Learned estimates of DFT results for possibly hypothetical materials (not first-principles results):

ML-r2SCAN run on CaAl₃Ge (P4/nmm) finished: real relative permittivity (n² − k²) at 633 nm = 6.0
ML-r2SCAN run on La₁₃Mg₂Ga₃₆Pd₈Rh₃ (Pmmm) finished: real relative permittivity (n² − k²) at 633 nm = 0.2
ML-r2SCAN run on BaAl₅P₂ (Immm) finished: real relative permittivity (n² − k²) at 633 nm = 4.8
ML-r2SCAN run on NbZr (P-6m2) finished: real relative permittivity (n² − k²) at 633 nm = -5.8
ML-r2SCAN run on La₂Ni₃AgMg₄ (Imma) finished: real relative permittivity (n² − k²) at 633 nm = -6.8
ML-r2SCAN run on Y5CuGa4 (P4/mmm) finished: real relative permittivity (n² − k²) at 633 nm = -1.8
ML-r2SCAN run on Ta₄NiAs (I422) finished: real relative permittivity (n² − k²) at 633 nm = 5.5
ML-r2SCAN run on Ce₄NiGa₁₂ (Im-3m) finished: real relative permittivity (n² − k²) at 633 nm = -3.9
ML-r2SCAN run on Ba₃Zn₃Si₂ (Cmcm) finished: real relative permittivity (n² − k²) at 633 nm = 2.5
ML-r2SCAN run on GdAg₃Ge₂ (P6/mmm) finished: real relative permittivity (n² − k²) at 633 nm = -3.7
ML-r2SCAN run on SrIr₃Sn₇ (R-3c) finished: real relative permittivity (n² − k²) at 633 nm = 12.1
ML-r2SCAN run on Ca₂Ga₆ReRu₄ (P1) finished: real relative permittivity (n² − k²) at 633 nm = 1.5
ML-r2SCAN run on LiRuAlSi (P4mm) finished: real relative permittivity (n² − k²) at 633 nm = 7.7
ML-r2SCAN run on Pd8Se (I4/mmm) finished: real relative permittivity (n² − k²) at 633 nm = -16.9
ML-r2SCAN run on Dy₉Mn₆NbGa₁₀Cu₆ (P3m1) finished: real relative permittivity (n² − k²) at 633 nm = -0.1
ML-r2SCAN run on BaAu₂GaSi (P4/nmm) finished: real relative permittivity (n² − k²) at 633 nm = -5.6
ML-r2SCAN run on MgAlGa4Ni18 (P4/mmm) finished: real relative permittivity (n² − k²) at 633 nm = -12.4
ML-r2SCAN run on Cr₂Pt₉In (P4/mmm) finished: real relative permittivity (n² − k²) at 633 nm = -4.1
ML-r2SCAN run on Ba₂AgAu₃Ge₄ (P-4m2) finished: real relative permittivity (n² − k²) at 633 nm = -4.2
ML-r2SCAN run on Ag₅GaTe (P4/mmm) finished: real relative permittivity (n² − k²) at 633 nm = -7.4
ML-r2SCAN run on RhZr₃S₆ (R-3) finished: real relative permittivity (n² − k²) at 633 nm = 4.7
ML-r2SCAN run on Pt₇As₂Te (I4/mmm) finished: real relative permittivity (n² − k²) at 633 nm = -2.8
ML-r2SCAN run on Ti₂AsGe₂ (C2/m) finished: real relative permittivity (n² − k²) at 633 nm = 7.9
ML-r2SCAN run on DyFe2Pd2 (I4/mmm) finished: real relative permittivity (n² − k²) at 633 nm = -4.1